Machine-learning estimates, not calculations

According to surrogate r²SCAN+rVV10, orthorhombic Cu<sub>2</sub>GeTe<sub>3</sub> (121)/α-Cr<sub>2</sub>O<sub>3</sub> (01-12) (remark: this method failed a lab check: work of separation) has a work of separation of 0.94 J/m².
According to surrogate r²SCAN+rVV10, the Ru (0001)/CaZrO<sub>3</sub> (001) interface (remark: this method failed a lab check: a work of adhesion's change between two substrates) has a work of separation of 1.72 J/m².